Surrogate-model predictions

At the ML-DFT-HSE06 level, P on O's site next to Zr on Hf's site in HfO2 (space group Pca21) shows a binding energy (positive if they attract) (P_O(+3) + Zr_Hf(0) → P_O–Zr_Hf(+3)) of 0.1 eV.
At the estimated DFT-HSE06 level, the complex formed by As on the O site and Li on the Ga site in monoclinic gallium oxide (remark: shallow levels aren't counted) shows a transition level above valence band (-2/-3) of 3.88 eV.
At the surrogate DFT-HSE06 level, Hf_i migration in θ-alumina (space group C2/m) (neutral) shows a migration barrier of 1.26 eV.
According to ML-predicted DFT-HSE06, the complex formed by Mg on the C site and Ta on the C site in 3C-silicon carbide has a binding energy (positive if they attract) (Mg_C(+1) + Ta_C(+1) → Mg_C–Ta_C(+2)) of 0.76 eV.
At the estimated DFT-HSE06 level, Mn on Ga's site next to Mn on Ga's site in wurtzite GaN (space group P63mc) shows a binding energy (positive if they attract) (Mn_Ga(+1) + Mn_Ga(+1) → Mn_Ga–Mn_Ga(+2)) of 0.15 eV.
At the ML-predicted DFT-HSE06 level, the complex formed by As on the Si site and Li in an interstitial position in α-quartz silica shows a binding energy (positive if they attract) (As_Si(-1) + Li_i(-1) → As_Si–Li_i(-2)) of 0.74 eV.